Machine-learning estimates, not calculations

ML-r2SCAN gives interstitial gallium (Ga_i) diffusion in AlLaO3 (#167) (rhombohedral, charge state +3) a migration barrier of 0.93 eV.
ML-estimated HSE06 gives the (Lu_Hf + As_Hf) complex in baddeleyite-type HfO2 an Eb for (As_Hf–Lu_Hf)^{+1} from As_Hf^{+1} + Lu_Hf^{0} (isolated defects minus complex) of 0.43 eV.
surrogate HSE06 gives Ga on Si's site next to Nb on Si's site in beta-Si3N4 (P63/m) an Eb for neutral pair from neutral constituents (isolated defects minus complex) of 3.35 eV.
estimated HSE06 predicts that C on O's site next to interstitial Cl in monoclinic ZrO2 (P21/c) has an Eb for (C_O–Cl_i)^{+3} from C_O^{+3} + Cl_i^{0} (isolated defects minus complex) of 1.57 eV.
ML-HSE06 predicts that the (Li_i + Mg_Al) complex in theta-Al2O3 has an Eb for (Mg_Al–Li_i)^{0} from Mg_Al^{-1} + Li_i^{+1} (isolated defects minus complex) of 0.75 eV.
surrogate r2SCAN predicts that interstitial silicon (Si_i) diffusion in AlAs (#216) (zinc-blende, charge state +2) has a migration barrier of 1.07 eV.
estimated HSE06 gives the (Nb_Ti + Ba_Ti) complex in anatase (TiO2) an Eb for Fermi level at the host's own trapped hole's level (isolated defects minus complex) of -0.11 eV.
surrogate r2SCAN predicts that interstitial bismuth (Bi_i) diffusion in BeO (#186) (wurtzite, charge state +5) has a migration barrier of 3.76 eV.
surrogate HSE06 predicts that I on O's site next to Mg on Si's site in alpha-quartz SiO2 (P3221) has an Eb for neutral pair from neutral constituents (isolated defects minus complex) of 7.21 eV.
ML-predicted r2SCAN gives migration of the H_Ti–V_Ti pair in TiN (#225) (rock-salt) a migration barrier of 2.46 eV.
ML-HSE06 predicts that interstitial tungsten (W_i) diffusion in SnO2 (#136) (rutile, charge state +2) has a migration barrier of 1.44 eV.
surrogate HSE06 gives the (Sn_Si + Au_Si) complex in diamond cubic Si (#227) (remark: shallow levels aren't counted) a (0/−1) thermodynamic transition level above the valence band edge of 0.67 eV.